Approximate values: calculated results with some random noise added.

Q: What is the approximate DFT-r2SCAN energy relative to the main interface site (in place of Ge, in the interior of Ge) for substitutional In on the Ge site at the GaAs/Ge(110) interface (1.46×10¹⁴ per cm²)? A: 0.1 eV.
For the energy relative to the main interface site (as an interstitial, in the interior of Ge) for F_i at the GaAs/Ge(110) heterointerface (1.46×10¹⁴ per cm²), the approximate DFT-r2SCAN value is 0.29 eV.
The approximate DFT-HSE06 functional places the energy relative to the main interface site (in place of Si, in the first atomic layer of Si) for substitutional Pb on Ge or Si sites at the Ge/Si(111) interface (1.95×10¹⁴ per cm²) at 0.0 eV.
According to approximate DFT-r2SCAN, the energy relative to the main interface site (in place of P, in the interior of In0.5Al0.5P) for Se incorporated on the P sublattice at the In0.5Al0.5P-on-In0.5Ga0.5P(001) interface (1.55×10¹⁴ per cm²) equals about 0.0 eV.
Result for Cl as an interstitial at the interface of Si0.5Ge0.5 on Si(001) (1.69×10¹⁴ per cm²) (remark: the alloy is an ordered stand-in), approximate DFT-HSE06 level, energy relative to the main interface site (as an interstitial, in the interior of Si): about 0.14 eV.
The table lists the approximate DFT-r2SCAN energy relative to the main interface site (in place of As, in the eighth atomic layer of GaAs) for Sb incorporated on the As sublattice at the Al0.25Ga0.75As-on-GaAs(001) interface (1.56×10¹⁴ per cm²) as -0.02 eV.
The approximate DFT-r2SCAN prediction for the energy relative to the main interface site (in place of Al, in the second atomic layer of Al0.25Ga0.75N) of Mn_Al or Mn_Ga at the Al0.25Ga0.75N/GaN(0001) interface (2.85×10¹⁴ per cm²) is 0.02 eV.
With the approximate DFT-r2SCAN functional, the energy relative to the main interface site (in place of Sb, in the interior of GaSb) for N incorporated on the Sb sublattice at the InAs-on-GaSb(001) interface (1.33×10¹⁴ per cm²) works out to about 0.33 eV.
The approximate DFT-HSE06 data give the energy relative to the main interface site (in place of P, in the second atomic layer of InP) for C_As or C_P at the In0.5Ga0.5As/InP(001) interface (1.43×10¹⁴ per cm²) as 0.15 eV.
Turning to interstitial F at the In0.5Ga0.5As/InP(001) interface (1.43×10¹⁴ per cm²), the approximate DFT-r2SCAN energy relative to the main interface site (as an interstitial, in the interior of InP) amounts to about 0.17 eV.
The entry for substitutional Al on Ge or Si sites at the Ge/Si(110) interface (1.59×10¹⁴ per cm²) records the approximate DFT-r2SCAN energy relative to the main interface site (in place of Ge, in the interior of Ge) as -0.06 eV.
Property: energy relative to the main interface site (in place of In, in the first atomic layer of InP); system: Mn_Ga or Mn_In at the In0.5Ga0.5As/InP(001) interface (1.43×10¹⁴ per cm²); approximate DFT-HSE06 value: about 0.01 eV.
What does approximate DFT-r2SCAN give for the energy relative to the main interface site (in place of Ge, in the first atomic layer of Ge) of substitutional Sb on the Ge site at the GaAs/Ge(001) interface (1.55×10¹⁴ per cm²)? 0.2 eV.
This section concerns In in place of Ge or Si at the interface of Si0.5Ge0.5 on Ge(001) (1.55×10¹⁴ per cm²) (remark: the alloy is an ordered stand-in), whose energy relative to the main interface site (in place of Ge, in the interior of Si0.5Ge0.5) in approximate DFT-r2SCAN is 0.29 eV.
The entry for In in place of Al or Ga at the interface of Al0.5Ga0.5As on GaAs(001) (1.56×10¹⁴ per cm²) records the approximate DFT-r2SCAN energy relative to the main interface site (in place of Al, in the first atomic layer of Al0.5Ga0.5As) as about 0.06 eV.
System: Se incorporated on the As sublattice at the Al0.5Ga0.5As-on-GaAs(001) interface (1.56×10¹⁴ per cm²); functional: approximate DFT-r2SCAN; energy relative to the main interface site (in place of As, in the interior of Al0.5Ga0.5As): 0.00 eV.
Turning to C in place of Ge or Si at the interface of Si0.75Ge0.25 on Si(110) (1.19×10¹⁴ per cm²) (remark: the alloy is an ordered stand-in), the approximate DFT-r2SCAN energy relative to the main interface site (in place of Ge, in the interior of Si0.75Ge0.25) amounts to -0.02 eV.
